ML estimates (not first-principles results).

Q: What does ML-r2SCAN on a learned potential's paths give for nickel vacancy diffusion in BNiSi₂Ti₃ [Fd-3m] (path: the easiest)?
A: The activation energy for migration is 2.56 eV.

Q: What does ML-r²SCAN give for the (10-11) surface of AgNiO2 [R-3m]?
A: The surface energy is 1.26 J/m2.

Task: estimate the ML-r²SCAN result for Cd₃Sr [Pm-3m].
Answer: plasma frequency 6.01 eV

Task: estimate the ML-r2SCAN+rVV10 result for the (100) surface of SrPd4Sb12 [Im-3].
Answer: vacuum work function 4.40 eV

Q: What does ML-r2SCAN with HSE06 band edges give for a molybdenum-on-tantalum substitution (Mo_Ta) in O₉Sr₄Ta₂ [P6₃/m] (remark: further charges may be stable)?
A: The (+/0) donor level above the valence band is 3.61 eV.

Q: What does ML-r²SCAN give for As₁₂Cu₄Ra₃Rh₂ [Immm]?
A: The shear elastic modulus is 37.1 GPa.

Task: estimate the ML-r²SCAN result for Cu₂Na₂O₁₁Zr₄ [P-1].
Answer: shear elastic modulus 51 GPa

Q: What does ML-r²SCAN give for F₇Hg₂KRb₂ [I4/mmm]?
A: The mean κ_lat at 300 K with no phonon–isotope scattering (r2SCAN phonon BTE) is 0.71 W/(m·K).

Q: What does ML-r2SCAN with HSE06's shift give for a-Ga₂₂Sb₇S₅₆Se₁₅ (remark: a learned potential made the glass; this method failed a lab check)?
A: The estimated Eg (Tauc) is 1.67 eV.

Q: What does ML-r2SCAN+rVV10 give for MgPtScZn [F-43m]?
A: The B0 is 111 GPa.

Task: estimate the ML-r²SCAN result for B₄Be₂Ca₈GeO₂₈Si₅ [P2] (remark: without LO-TO splitting).
Answer: highest phonon wavenumber at q = 0 (without LO–TO splitting) 1258 1/cm

Q: What does ML-r²SCAN give for AlGa₂₆P₂₇ [F-43m]?
A: The optical dielectric constant calculated with r2SCAN is 9.2.

Q: What does ML-r2SCAN+rVV10 give for AgAsS6 [P21/c]?
A: The hole effective mass is 1.62 m_e.

Q: What does ML-r2SCAN with HSE06 band edges give for MoB on O-terminated diamond(110) (remark: this method failed a lab check)?
A: The electron injection barrier is 3.29 eV.

Q: What does ML-r2SCAN+rVV10 with HSE06 band edges give for a sodium-on-calcium substitution (Na_Ca) in CaS [Fm-3m] (Δμ at the growth limit of lowest defect ΔHf) (remark: further charges may be stable)?
A: The formation energy with the Fermi level at midgap is -0.26 eV.

Task: estimate the ML-r²SCAN result for a (001)-oriented surface of Al₁₂Pb [I4/mmm].
Answer: O adsorption energy (r2SCAN) -1.33 eV

Q: What does ML-r2SCAN+rVV10 with HSE06 band edges give for monolayer SnS on a TiTe₂ electrode (remark: this method failed a lab check)?
A: The electron injection barrier is 1.72 eV.

Q: What does ML-HSE give for a (101)-oriented surface of Ba₂F₈Si [C2/m] (from the bulk band edges)?
A: The IP is 9.40 eV.

Task: estimate the ML-r2SCAN+rVV10 result for paired Ba-on-Ge and Ge-on-Ba antisites in BaGeO₃ [Pmma] (charge: 0).
Answer: E_f (close antisite pair) 5.71 eV

Task: estimate the ML-r²SCAN result for amorphous Si55Al28Y17 oxide (remark: a learned potential made the glass).
Answer: DC dielectric constant 6.93

Q: What does ML-r²SCAN give for CoFe₆Pt₅ [Immm]?
A: The plasma frequency is 5.85 eV.

Q: What does ML-r2SCANh give for BiO₄Sc [P2/c] (remark: without LO-TO splitting)?
A: The highest phonon wavenumber at q = 0 (without LO–TO splitting) is 692 1/cm.

Task: estimate the ML-r2SCAN with HSE06 band edges result for F on O's site in Bi2Si3O9 [P63/m] (remark: further charges may be stable).
Answer: (+/0) donor level above the valence band 3.86 eV

Q: What does ML-r²SCAN give for BrCsO₃ [P2₁3]?
A: The hole effective mass is 7.5 m_e.

Task: estimate the ML-r²SCAN result for NiPd₃Y₄ [Cm].
Answer: plasma frequency 3.71 eV

Q: What does ML-r2SCAN+rVV10 with HSE06 band edges give for half-Heusler TmNiSb(110) grown on tetragonal ZnGeP₂(110) (remark: 4f levels left out)?
A: The valence-band edge of TmNiSb above that of ZnGeP₂ is 0.56 eV.

Q: What does ML-r²SCAN give for Ga₂HgS₄ [I-42m]?
A: The B0 is 44.7 GPa.

Task: estimate the ML-r2SCAN+rVV10 result for PtTe₄ [C2/m].
Answer: estimated energy gap 0.00 eV

Q: What does ML-r2SCAN with HSE06 band edges give for a CoSn₂ contact to AlGaN₂(0001) (remark: this method failed a lab check)?
A: The electron injection barrier is 1.32 eV.

Task: estimate the ML model of a dielectric-dependent hybrid with spin–orbit coupling result for a β-Al₀.₂₅In₀.₅Ga₁.₂₅O₃/β-Al₁.₂₅In₀.₅Ga₀.₂₅O₃ heterostructure, coherently strained to (001)-oriented β-Al₀.₅Ga₁.₅O₃ (remark: this method failed a lab check).
Answer: valence-band edge of β-Al₀.₂₅In₀.₅Ga₁.₂₅O₃ above that of β-Al₁.₂₅In₀.₅Ga₀.₂₅O₃ 0.31 eV

Task: estimate the ML-r2SCAN+rVV10 result for orthorhombic TiGe₂(010) deposited on fcc Ag(111) (remark: this method failed a lab check).
Answer: work of separation 1.89 J/m2

Task: estimate the ML-r²SCAN result for SrBe12Zn [Fm-3c].
Answer: shear elastic modulus 100 GPa